Machine-learning estimates, not calculations

trigonal Ti3O(10-10)/B2 TmTl(111) junction; ML-estimated r2SCAN+rVV10; work per unit area to separate the interface into two free surfaces: 2.7 J/m2
rhombohedral NiS(10-11)/TiSi2(111) (Fddd) junction; ML-estimated r2SCAN+rVV10; work per unit area to separate the interface into two free surfaces: 2 J/m2
P63/mmc Hf(10-10) on P-3m1 TiS2(0001); ML-estimated r2SCAN+rVV10 (remark: this method failed a lab check: work of separation); work per unit area to separate the interface into two free surfaces: 2.9 J/m2
hexagonal Zr(10-11)/orthorhombic Nb3B4(001) junction; ML-estimated r2SCAN+rVV10; work per unit area to separate the interface into two free surfaces: 4.4 J/m2
P6422 TaSi2(0001) on Pnma BaBr2(001); ML-estimated r2SCAN+rVV10 (remark: this method failed a lab check: work of separation); work per unit area to separate the interface into two free surfaces: 1 J/m2
orthorhombic CuTe(001)/tetragonal Pt2Si(112) junction; ML-estimated r2SCAN+rVV10; work per unit area to separate the interface into two free surfaces: 1 J/m2
Pbam Ru5Si3(110) on I4/mmm Pt2Si(112); ML-estimated r2SCAN+rVV10; work per unit area to separate the interface into two free surfaces: 4.1 J/m2
rhombohedral BaSiF6(11-20)/tetragonal PbClF(001) junction; ML-estimated r2SCAN+rVV10; work per unit area to separate the interface into two free surfaces: 0.2 J/m2
tetragonal KAgO(110)/monoclinic HgCdO2(11-1) junction; ML-estimated r2SCAN+rVV10; work per unit area to separate the interface into two free surfaces: 0.6 J/m2
tetragonal Dy2O2Te(103)/rhombohedral KYS2(10-14) junction; ML-estimated r2SCAN+rVV10; work per unit area to separate the interface into two free surfaces: 1 J/m2
H-phase Ti2AlN(0001)/hexagonal WS2(0001) junction; ML-estimated r2SCAN+rVV10 (remark: this method failed a lab check: work of separation); work per unit area to separate the interface into two free surfaces: 1.8 J/m2
brownmillerite Ca2Al2O5(010)/orthorhombic RuAs2(010) junction; ML-estimated r2SCAN+rVV10; work per unit area to separate the interface into two free surfaces: 1.2 J/m2